Estimates, from a fitted model

For each compound: ML-estimated highest phonon frequency [cm⁻¹]; ML-estimated energy of formation [eV/atom]; ML-estimated thermal conductivity κ [W m⁻¹ K⁻¹]; ML-estimated coefficient of linear thermal expansion [10⁻⁶/K]
Ir2ZnNaO6: 682, -1.2, 4.4, 10.3
CuZrCe2Ge3O13: 880, -2.6, 3.1, 4.9
Mg3SO6: 1188, -2.6, 4.2, 11.0
Pt3In2Rb2Cs2Se8: 251, -0.9, 0.66, 22.5
YOBr (yttrium oxide bromide): 528, -3.3, 3.9, 17.5
YbZnSiAs3: 377, -0.62, 2.9, 9.5
Sr2Fe0.74Ni0.25W0.045Te0.855O6: 767, -2.4, 3.1, 9.9
Bi3MnBr9O28: 896, -0.27, 1.2, 26.7
Ru2Sr: 257, 0.11, 14, 10.8
KNa3Ti2O6: 806, -2.7, 2.1, 16.9
LaSbO4 (lanthanum orthoantimonate): 752, -2.7, 3.8, 8.1
Cs3H5Pd: 1371, -0.34, 1.4, 24.9
NiCoTi2O6: 728, -2.5, 3.6, 10.0
BiF (bismuth(I) fluoride): 230, -1.4, 24, 23.4
AuB3: 1202, 0.15, 42, 7.7
Tb2MnFeO6: 648, -2.9, 2.7, 9.3
RbGe3AlBr16: 370, -1.0, 0.50, 30.1
CoMn2Cr4O9: 668, -2.2, 6.6, 6.8
K2PbBr6: 197, -1.3, 0.48, 36.9
LaY0.1Ir2.9B2: 595, -0.66, 16, 7.8
Li3Co2TaO6: 747, -2.2, 2.1, 14.5
Ca2Cs2Ge2O7: 811, -2.5, 1.6, 12.7
TaSBr3 [P2/c]: 426, -1.0, 1.0, 26.7
B2CaZrF6 [P21/c]: 1031, -3.3, 2.7, 11.5
SrGe2Bi2O8: 837, -1.9, 1.2, 8.4
Ti0.8Nb0.2As2: 319, -0.69, 5.1, 11.4
PrOF: 439, -4.2, 4.9, 12.6
GeP2 (germanium diphosphide): 427, -0.11, 13, 13.3
Ni2Na2O3: 650, -1.5, 5.9, 18.0
Cu2Dy2O5: 678, -2.5, 3.3, 6.1
Sc6Ca4O13: 705, -3.7, 4.2, 10.2
WCrNdO6: 834, -2.8, 2.8, 7.2